# A fitted model's guesses for possibly hypothetical materials (not calculations)

## amorphous Ni43Ta25Bi19Te13 oxide
ML-r2SCAN results
remark: a learned potential made the glass
zero-frequency dielectric constant: 18.8

## amorphous 69.3TiO2–19.6P2O5–11.1Al2O3 (mol%)
ML-r2SCAN results
remark: a learned potential made the glass
zero-frequency dielectric constant: 12.9

## amorphous 40ZnO–33GeO2–27ZrO2 (mol%)
ML-r2SCAN results
remark: a learned potential made the glass
zero-frequency dielectric constant: 14.0

## amorphous Si0.95B0.05O0.867N0.739
ML-r2SCAN results
remark: a learned potential made the glass
zero-frequency dielectric constant: 5.79

## amorphous 96.9SiO2–3.1P2O5 (mol%)
ML-r2SCAN results
remark: a learned potential made the glass
zero-frequency dielectric constant: 3.81

## amorphous 58.7SiO2–25Lu2O3–16.2TiO2 (mol%)
ML-r2SCAN results
remark: a learned potential made the glass
zero-frequency dielectric constant: 9.8

## amorphous 56.2B2O3–31.2SrO–12.5HfO2 (mol%)
ML-r2SCAN results
remark: a learned potential made the glass
zero-frequency dielectric constant: 7.07

## amorphous Sb27Si20Se53
ML-r2SCAN results
remark: a learned potential made the glass
zero-frequency dielectric constant: 12.6

## amorphous Ga52N40H8 (mass density 3.420 g cm⁻³)
ML-r2SCAN results
remark: a learned potential made the glass
zero-frequency dielectric constant: 12.8

## amorphous 40.8Y2O3–59.2HfO2 (mol%)
ML-r2SCAN results
remark: a learned potential made the glass
zero-frequency dielectric constant: 19.1

## amorphous Al39Y36B25 oxynitride with 52% N
ML-r2SCAN results
remark: a learned potential made the glass
zero-frequency dielectric constant: 13.2

## amorphous Ta55Nb41Ga4 oxide
ML-r2SCAN results
remark: a learned potential made the glass
zero-frequency dielectric constant: 19.9

## amorphous Sn51Si42Ga7 oxide
ML-r2SCAN results
remark: a learned potential made the glass
zero-frequency dielectric constant: 8.9

## amorphous 43.8MgO–36.5SiO2–15.6GeO2–4.2Al2O3 (mol%)
ML-r2SCAN results
remark: a learned potential made the glass
zero-frequency dielectric constant: 7.45

## amorphous 73Al2O3–27La2O3 (mol%)
ML-r2SCAN results
remark: a learned potential made the glass
zero-frequency dielectric constant: 13.1

## amorphous 53.7TiO2–32SiO2–14.3Nb2O5 (mol%)
ML-r2SCAN results
remark: a learned potential made the glass
zero-frequency dielectric constant: 15.7

## amorphous Nb48Hf26Si26 oxide
ML-r2SCAN results
remark: a learned potential made the glass
zero-frequency dielectric constant: 13.6

## amorphous Si0.41Al0.37Zn0.15Zr0.07O0.666N0.666
ML-r2SCAN results
remark: a learned potential made the glass
zero-frequency dielectric constant: 10.0

## amorphous 34.2In2O3–43ZnO–22.8GeO2 (mol%)
ML-r2SCAN results
remark: a learned potential made the glass
zero-frequency dielectric constant: 14.0

## amorphous Si57K35Mg8 oxide
ML-r2SCAN results
remark: a learned potential made the glass
zero-frequency dielectric constant: 6.00

## amorphous In68Ga21Sn11 oxide
ML-r2SCAN results
remark: a learned potential made the glass
zero-frequency dielectric constant: 15.2

## amorphous 67.5SiO2–30.5K2O–2Li2O (mol%)
ML-r2SCAN results
remark: a learned potential made the glass
zero-frequency dielectric constant: 6.35

## amorphous Ge29Pd17Te54
ML-r2SCAN results
remark: a learned potential made the glass
zero-frequency dielectric constant: 26.3

## amorphous Si0.72B0.25Ca0.03O0.601N0.83
ML-r2SCAN results
remark: a learned potential made the glass
zero-frequency dielectric constant: 6.27

## amorphous 58.7La2O3–41.3ZrO2 (mol%)
ML-r2SCAN results
remark: a learned potential made the glass
zero-frequency dielectric constant: 26.0

## amorphous 71SiO2–22HfO2–7TiO2 (mol%)
ML-r2SCAN results
remark: a learned potential made the glass
zero-frequency dielectric constant: 6.14

## amorphous Si78C15H7 (mass density 2.381 g cm⁻³)
ML-r2SCAN results
remark: a learned potential made the glass
zero-frequency dielectric constant: 17.0

## amorphous 70ZnO–11.1B2O3–18.9HfO2 (mol%)
ML-r2SCAN results
remark: a learned potential made the glass
zero-frequency dielectric constant: 12.5

## amorphous Ge20In6Ga8Se66
ML-r2SCAN results
remark: a learned potential made the glass
zero-frequency dielectric constant: 10.4

## amorphous Si38Ge27W20Ti15 oxide
ML-r2SCAN results
remark: a learned potential made the glass
zero-frequency dielectric constant: 6.36

## amorphous 90La2O3–10B2O3 (mol%)
ML-r2SCAN results
remark: a learned potential made the glass
zero-frequency dielectric constant: 25.4

## amorphous Hf30P28Al23Si19 oxide
ML-r2SCAN results
remark: a learned potential made the glass
zero-frequency dielectric constant: 7.45